Crystal  Symmetry  Functional  e⁻ polaron binding energy [meV]
monoclinic Ba$_{2}$P$_{2}$O$_{2}$Se$_{3}$  C2/m, no. 12  ML-r2SCAN meta-GGA  59
orthorhombic CeO$_{2}$  Pbca, no. 61  ML-r2SCAN meta-GGA  300
monoclinic K$_{2}$MgScTaP$_{2}$O$_{11}$  C2/c, no. 15  ML-r2SCAN meta-GGA  382
tetragonal Ca$_{4}$Sb$_{2}$Se  I$\bar{4}$2d, no. 122  ML-r2SCAN+rVV10 and r2SCAN  38
triclinic Mg$_{2}$Ti$_{2}$In$_{2}$IrRh  P$\bar{1}$, no. 2  ML-r2SCAN meta-GGA  20
tetragonal BaZrV$_{2}$O$_{8}$  I$\bar{4}$m2, no. 119  ML-r2SCAN meta-GGA  192
triclinic MnSc$_{7}$V$_{8}$O$_{32}$  P1, no. 1  ML-r2SCAN meta-GGA  238
trigonal RaP$_{2}$O$_{6}$  P$\bar{3}$, no. 147  ML-r2SCAN meta-GGA  153
PrCdS2F  P21212  ML-r2SCAN meta-GGA  68
orthorhombic ZnInGa$_{3}$Ag$_{2}$S$_{8}$  Aea2, no. 41  ML-r2SCAN+rVV10 and r2SCAN  19
monoclinic MgAl$_{2}$Te$_{2}$Se$_{2}$  C2, no. 5  ML-r2SCAN+rVV10 and r2SCAN  23
hexagonal RbLiSc$_{2}$O$_{4}$  P6$_{3}$/mmc, no. 194  ML-r2SCAN meta-GGA  224
tetragonal Mg$_{6}$CdZnO$_{8}$  P4/mmm, no. 123  ML-r2SCAN meta-GGA  128
K2NaLaTc2O10  P-4m2  ML-r2SCAN meta-GGA  269
Cs3PO4  Pnma  ML-r2SCAN meta-GGA  127
orthorhombic Ca$_{5}$CoTi$_{4}$O$_{15}$  Cmm2, no. 35  ML-r2SCAN meta-GGA  198
BaLaAgOS2  Cmcm  ML-r2SCAN+rVV10 and r2SCAN  78
monoclinic Ge$_{2}$MoO$_{7}$  P2$_{1}$/c, no. 14  ML-r2SCAN meta-GGA  264
rhombohedral CsPrSe$_{2}$  R$\bar{3}$m, no. 166  ML-r2SCAN+rVV10 and r2SCAN  47
monoclinic Mg$_{5}$Sn$_{3}$N$_{6}$O$_{26}$  Pm, no. 6  ML-r2SCAN meta-GGA  210
orthorhombic Na$_{2}$GeTeS$_{6}$  Pbcm, no. 57  ML-r2SCAN meta-GGA  56
tetragonal Ba$_{4}$Pb$_{3}$O$_{10}$  I4/mmm, no. 139  ML-r2SCAN meta-GGA  74
monoclinic Ca$_{6}$AlB$_{2}$Br$_{3}$N$_{6}$  Cc, no. 9  ML-r2SCAN meta-GGA  93
rhombohedral Ca$_{2}$MgZnAs$_{2}$Se  R3m, no. 160  ML-r2SCAN+rVV10 and r2SCAN  24